Estimates, from a fitted model

# ML-estimated energy gap [eV]; ML-estimated θ_D [K]
CeTiNbO6 | 2.3 450
K7Na3Mo2O11 | 3.4 307
NaFe3(ClO2)2 | 2.0 334
Cu3Bi0.95Au0.05Se2O8I | 2.0 252
Cs2AgBi0.16Sb0.84Br6 | 2.1 139
Mg2ScAg5Se6 | 1.3 198
In0.7Ga0.3P | 1.7 335
Si0.046In0.0095Ge0.9355Sn0.009 | 0.69 349
KSn3P3 (space group #26) | 1.5 226
S0.98Te0.02 | 2.6 182
Cs3GaP1.8As0.2 | 1.3 137
RbTb2Ag3O5 | 2.9 254
LiAsO2 | 4.4 340
CdSb2H2F14 | 6.0 213
Al0.01Ga0.99GeAgSe4 | 2.0 208
Sn2SbS1.39Te0.61I3 | 1.4 142
BaAg0.8Cu1.2SnSe4 | 1.6 194
Sb1.25Te0.31Bi0.75Se2.69 (space group R-3m) | 0.37 187
Ag2Au4O7 | 1.5 207
LiAlAs2S6 | 2.5 253
Tb4InAsS9 | 2.2 280
AgHg1.98Cd0.02AlTe4 | 0.72 153
Na0.5GeY0.0875Pb1.6625S4 | 2.1 199
Li6Mg3BiBr15 | 3.4 192